Pa-3 MgTe2(100) on R-3c NaNO3(10-14); ML-r2SCAN+rVV10 with HSE06 band edges; valence band offset of MgTe2 with respect to NaNO3: 3.57 eV
Pnma MoO3(100) on I4/m Ba2CaWO6(112), fit 3; ML-r2SCAN+rVV10 with HSE06 band edges; valence band offset of MoO3 with respect to Ba2CaWO6: -1.65 eV
Cmme Pb2OClF(010) on R-3c AlF3(01-12); ML-r2SCAN+rVV10 with HSE06 band edges; valence band offset of Pb2OClF with respect to AlF3: 4.71 eV
RbErO2(0001) (R-3m)/Ge(111) (Fd-3m) heterojunction; ML-r2SCAN+rVV10 with HSE06 band edges (remark: 4f levels left out); valence band offset of RbErO2 with respect to Ge: -0.83 eV
BaTiO3(11-20) (R3m)/BaTiO3(010) (Amm2) heterojunction, coincidence cell 2; ML-r2SCAN+rVV10 with HSE06 band edges; valence band offset of the film with respect to the substrate: -0.06 eV
NaF(100) (Fm-3m)/BaCO3(100) (Pnma) heterojunction; ML-r2SCAN+rVV10 with HSE06 band edges; valence band offset of NaF with respect to BaCO3: -2.21 eV
I4/mmm KAgO(101) on P41212 SiO2(100); ML-r2SCAN+rVV10 with HSE06 band edges; valence band offset of KAgO with respect to SiO2: 3.46 eV
I4/mmm Ca4Sb2O(001) on P-3m1 Ag2BaS2(0001); ML-r2SCAN+rVV10 with HSE06 band edges; valence band offset of Ca4Sb2O with respect to Ag2BaS2: 1.40 eV